Compound	Space group	Case	Method	Remark	Depth of the defect's deepest level from the nearer band edge [eV]
orthorhombic Ca2HfO4	Pbam	Bi_Hf defect	ML-r²SCAN, against HSE06's band edges	-	2.52
Mg4Te3S	Pmm2	Sb on Te's site	ML-r²SCAN+rVV10, against HSE06's band edges	-	1.22
tetragonal Al2SbAs	I-42d	Co_Al defect	ML-r²SCAN+rVV10, against HSE06's band edges	-	0.54
cubic In2O3	Ia-3	Ge_i defect	ML-r²SCAN, against HSE06's band edges	-	0.58
Sr2Sc2O5	C2/m	Li on Sc's site	ML-r²SCAN, against HSE06's band edges	-	1.64
monoclinic Ba2ZnO3	C2/c	S_i defect	ML-r²SCAN, against HSE06's band edges	-	1.94
Si2ON2	Cmc21	interstitial Sr	ML-r²SCAN, against HSE06's band edges	-	1.88
CrVO4-type AlPO4	-	Kr_i defect	ML-r²SCAN, against HSE06's band edges	-	1.91
SmBi2O4Br	P4/mmm	Ca on Sm's site	ML-r²SCAN, against HSE06's band edges	4f levels left out	0.388
monoclinic MgSiO3	C2/c	B_i defect	ML-r²SCAN, against HSE06's band edges	-	2.73
cubic AlP	F-43m	Ir_Al defect	ML-r²SCAN, against HSE06's band edges	-	0.94
In3AlS6	I41/amd	V on In's site	ML-r²SCAN, against HSE06's band edges	-	0.74
tetragonal ZnIn2GeN4	I-42m	Cu_Zn defect	ML-r²SCAN, against HSE06's band edges	-	0.52
cubic SnS2	Fd-3m	H_i defect	ML-r²SCAN, against HSE06's band edges	-	0.334
trigonal SiS2	P-3m1	B_Si defect	ML-r²SCAN+rVV10, against HSE06's band edges	-	0.82
orthorhombic BaSc2Te4	Pnma	H_i defect	ML-r²SCAN+rVV10, against HSE06's band edges	-	0.356
monoclinic Zn2Si2SbAs3	C2	Mg_Zn defect	ML-r²SCAN, against HSE06's band edges	-	0.191
Ca2Ta2O7	Fd-3m	interstitial Ga	ML-r²SCAN, against HSE06's band edges	-	0.67
orthorhombic Cu2GeTeS2	Imm2	Re_Cu defect	ML-r²SCAN, against HSE06's band edges	-	0.371
PbO	Fm-3m	interstitial N	ML-r²SCAN+rVV10, against HSE06's band edges	-	0.68
hexagonal BAs	P6_3mc	H_i defect	ML-r²SCAN, against HSE06's band edges	-	0.56
orthorhombic La3TaO7	Cmcm	Y_La defect	ML-r²SCAN, against HSE06's band edges	-	0.71
Mg2Si2As3P	C2	Ag on Mg's site	ML-r²SCAN, against HSE06's band edges	-	0.54
orthorhombic Hf2WO6F2	Cmm2	B_i defect	ML-r²SCAN, against HSE06's band edges	-	1.17